Compound & Symmetry & Case & Functional & Result \\
\hline
Hf$_2$In$_2$N$_3$(10-17) slab & R-3m, #166 & - & an ML model of the study of adsorption in HSE06+D4 (starting from r²SCAN's structures) & HSE06-D4 adsorption energy of OH -1.37 eV \\
Zr$_5$Se$_4$(01-13) slab & P-3m1, #164 & - & ML-DFT-r2SCAN & DFT-r2SCAN HCOO adsorption energy -3.50 eV \\
ThCeCP(112) slab & P4/mmm, #123 & - & ML-DFT-r2SCAN & hydrogen adsorption energy calculated with the r²SCAN functional -0.75 eV \\
Fe$_4$LaSi$_2$(001) slab & P4$_2$/mnm, #136 & - & ML-DFT-r2SCAN & DFT-r2SCAN CO adsorption energy -1.96 eV \\
Ni$_2$LaGe$_2$(103) slab & I4/mmm, #139 & - & ML-BEEF-vdW, on RPBE's structures & ΔE_CO* (BEEF-vdW) -1.20 eV \\
Sc$_2$TiSb(110) slab & I-4, #82 & - & ML-RPBE & carbon adsorption energy calculated with the RPBE functional 0.76 eV \\
Y3Pd2Ag3 & Cmcm & (010) surface & an ML model of the study of adsorption in HSE06 (starting from r²SCAN's structures) & energy of adsorption of HCOO from the Heyd–Scuseria–Ernzerhof (HSE06) functional -3.34 eV \\
CuCo$_2$Y$_2$(110) slab & C2/c, #15 & - & ML-RPBE & hydrogen adsorption energy calculated with the RPBE functional -0.69 eV \\
In$_2$As(110) slab & Fm-3m, #225 & - & ML-RPBE & hydrogen adsorption energy calculated with the RPBE functional 0.27 eV \\
Zr5Ni & P4/mmm & (102) surface & ML-RPBE & RPBE-calculated adsorption energy E$_{ads}$ for OH -2.16 eV \\
KNbN2 & I-42d & (101) surface & an ML model of the study of adsorption in HSE06+D4 (starting from r²SCAN's structures) & energy change on hydrogen adsorption using the HSE06 hybrid functional with Grimme's D4 dispersion -1.72 eV \\
GaZnLa$_2$(101) slab & P4/mmm, #123 & - & an ML model of the study of adsorption in HSE06 (starting from r²SCAN+rVV10's structures) & adsorption energy E$_{ads}$ of S at the HSE06 level -3.01 eV \\
FeB$_2$ (iron diboride) & P6/mmm, #191 & (10-11) face & ML-RPBE & RPBE-calculated adsorption energy E$_{ads}$ for OH -0.35 eV \\
TiV3Mn4 & Pmmm & (211) surface & ML-RPBE & hydrogen adsorption energy calculated with the RPBE functional -0.70 eV \\
YSc5Ga3 & P63/mcm & (10-11) surface & ML-RPBE & hydrogen adsorption energy calculated with the RPBE functional -1.03 eV \\
Ta3Ni7 & C2/m & (20-1) surface & ML-DFT-r2SCAN & sulfur adsorption energy calculated with the r²SCAN functional -2.91 eV \\
Pt$_2$Al(410) slab & Pnma, #62 & - & ML-DFT-r2SCAN & DFT-r2SCAN CO adsorption energy -1.81 eV \\
Al$_5$CuMo$_2$(112) slab & P4/mmm, #123 & - & ML-DFT-r2SCAN & fluorine adsorption energy calculated with the r²SCAN functional -1.43 eV \\
Sc2CrS4 & Fd-3m & (331) surface & ML-BEEF-vdW, on RPBE's structures & ΔE_OH* (BEEF-vdW) -1.11 eV \\
Mo$_5$Te$_2$Se$_6$(111) slab & Cmce, #64 & - & an ML model of the study of adsorption in HSE06+D4 (starting from r²SCAN's structures) & energy change on chlorine adsorption using the HSE06 hybrid functional with Grimme's D4 dispersion -0.66 eV \\
CoNi5 & P-6m2 & (11-20) surface & ML-RPBE & chlorine adsorption energy calculated with the RPBE functional -1.22 eV \\
Ge5WO13 & P2/m & (001) surface & an ML model of the study of adsorption in HSE06 (starting from r²SCAN's structures) & energy of adsorption of NH$_3$ from the Heyd–Scuseria–Ernzerhof (HSE06) functional -1.41 eV \\
Zn$_3$La$_4$Ge(001) slab & P4/mmm, #123 & - & ML-DFT-r2SCAN & sulfur adsorption energy calculated with the r²SCAN functional -3.29 eV \\
Ba2RuIrSi2 & P-4m2 & (102) surface & an ML model of the study of adsorption in HSE06 (starting from r²SCAN's structures) & adsorption energy E$_{ads}$ of N at the HSE06 level -0.70 eV \\